# Properties predicted by machine learning for known or invented materials (not first-principles results)

amorphous GaSiTeSe (atomic ratio Ga:Si:Te:Se = 8:48:35:9) by ML-r2SCAN+D3 (remark: a learned potential made the glass) → per-atom formation energy -0.08 eV atom⁻¹
amorphous Si–La–Sr–O (19.6 at.% Si, 15.6 at.% La, 1.1 at.% Sr and 63.7 at.% O) by ML-r2SCAN (remark: a learned potential made the glass) → per-atom formation energy -3.32 eV atom⁻¹
amorphous GeSbSeS (atomic ratio Ge:Sb:Se:S = 20:18:56:6) by ML-r2SCAN+D3 (remark: a learned potential made the glass) → per-atom formation energy -0.20 eV atom⁻¹
amorphous Si–Al–La–O (24.3 at.% Si, 8.4 at.% Al, 2.5 at.% La and 64.9 at.% O) by ML-r2SCAN (remark: a learned potential made the glass) → per-atom formation energy -3.01 eV atom⁻¹
amorphous SiSbSeS (atomic ratio Si:Sb:Se:S = 18:29:25:28) by ML-r2SCAN+D3 (remark: a learned potential made the glass) → per-atom formation energy -0.34 eV atom⁻¹
amorphous Ge22Ga5As4Sb58Te11 by ML-r2SCAN+D3 (remark: a learned potential made the glass) → per-atom formation energy 0.00 eV atom⁻¹
amorphous GeAsSbS (atomic ratio Ge:As:Sb:S = 11:17:13:59) by ML-r2SCAN+D3 (remark: a learned potential made the glass) → per-atom formation energy -0.18 eV atom⁻¹
amorphous GeSe (atomic ratio Ge:Se = 51:49) by ML-r2SCAN+D3 (remark: a learned potential made the glass) → per-atom formation energy -0.14 eV atom⁻¹